compound, symmetry, case, method, remark, (−/0) acceptor level above the valence band [eV]
RbZnCl3, Pnma, Rb vacancy, ML-r2SCAN+rVV10 with HSE06 band edges, further charges may be stable, 1.49
ordered In0.25Ga0.75As, #215, Mg_Ga, ML-hybrid DFT (HSE06), further charges may be stable, 0.03
LiHoTe2, #166, Te_Li, ML-r2SCAN+rVV10 with HSE06 band edges, further charges may be stable; 4f levels left out, 0.90
chalcopyrite BeGeAs2, -, O_As, ML-r2SCAN with HSE06 band edges, further charges may be stable, 0.53
CuFeSbS3, #19, V_Cu, ML-hybrid DFT (HSE06), further charges may be stable, 0.07
BaSc2Te4, #62, Mg_Sc, ML-hybrid DFT (HSE06), further charges may be stable, 0.01
Ag2HgSiSe4, #31, Hg_Ag, ML-r2SCAN with HSE06 band edges, further charges may be stable, 1.17
Cd3(AsO4)2, P21/c, N on O's site, ML-hybrid DFT (HSE06), further charges may be stable, 2.07
GaSiAsSe, P-6m2, As on Ga's site, ML-r2SCAN with HSE06 band edges, further charges may be stable, 1.24
SrSc2(SeO3)4, #2, Cl_O, ML-hybrid DFT (HSE06), further charges may be stable, 3.26
Sr6Ca3Y6Si2Pt3O19, P21/c, interstitial Y, ML-DD-RSH-CAM, further charges may be stable, 2.90
HfO2, P21/c, Tb on Hf's site, ML-r2SCAN with HSE06 band edges, further charges may be stable; 4f levels left out, 0.67